Machine-learning estimates, not calculations

Crystal	Functional	Remark	Work of separation [J/m²]
P63/mmc Mg(10-11) on P6/mmm SrAg5(0001)	estimated r2SCAN+rVV10	-	1.93
Fm-3m LiBr(100) on Cmcm BaCu4S3(010)	estimated r2SCAN+rVV10	-	0.38
Pbam Ru5Si3(010) on P63/mmc Zr(10-10)	estimated r2SCAN+rVV10	-	4.74
P63/mcm Hf5Al3N(10-10) on Cmcm AgCuS(010)	estimated r2SCAN+rVV10	this method failed a lab check: work of separation	2.93
film of AuZn(100) on MgPd(111)	estimated r2SCAN+rVV10	-	2.96
La(001)/B-terminated aluminium diboride-type AlB2(0001)	estimated r2SCAN+rVV10	this method has passed no lab check, and failed one on pairs that react	3.55
film of PtIn2(110) on KF(100)	estimated r2SCAN+rVV10	this method failed a lab check: work of separation	0.3
film of Y3Ge5(010) on DyH2(110)	estimated r2SCAN+rVV10	-	1.43
film of β-W(110) on HfC(100)	estimated r2SCAN+rVV10	-	3.58
film of InTe(100) on YCuS2(100)	estimated r2SCAN+rVV10	this method failed a lab check: work of separation	0.55
film of Pt2Si3(0001) on ZrPtGe(101)	estimated r2SCAN+rVV10	-	2.75
F-43m InSb(110) on P43212 Cu2S(101)	estimated r2SCAN+rVV10	-	0.63
Pm-3m LaPd3(100) on Pm-3m FeCo(110)	estimated r2SCAN+rVV10	-	3.09
Fd-3m YPt2(111) on F-43m CdTe(100)	estimated r2SCAN+rVV10	this method failed a lab check: work of separation	2.03
Pnma Ir2Si(010) on R-3m NaLuS2(10-14)	estimated r2SCAN+rVV10	this method failed a lab check: work of separation	1.22
film of HfRu(110) on As(0001)	estimated r2SCAN+rVV10	-	2.16
film of Zr5Ge3(10-10) on Ta5B6(010)	estimated r2SCAN+rVV10	-	4.62
film of Na(100) on ScAl3(111)	estimated r2SCAN+rVV10	-	0.85
film of CaHBr(001) on trigonal Si3N4(10-10)	estimated r2SCAN+rVV10	-	0.41
Zn(0001)/tugarinovite-type WO2(111)	estimated r2SCAN+rVV10	this method has passed no lab check, and failed one on pairs that react	0.88
film of tetragonal YSi2(103) on LuPO4(110)	estimated r2SCAN+rVV10	this method failed a lab check: work of separation	0.57
P63/mmc Ta3AlC2(0001) on Fm-3m AgBr(111)	estimated r2SCAN+rVV10	this method failed a lab check: work of separation	1.81
Pm-3m VIr3(100) on P4/nmm CaHBr(001)	estimated r2SCAN+rVV10	this method failed a lab check: work of separation	0.78
Ta(110) on InTaO4(010) (wolframite structure)	estimated r2SCAN+rVV10	this method failed a lab check: a work of adhesion's change between two substrates	3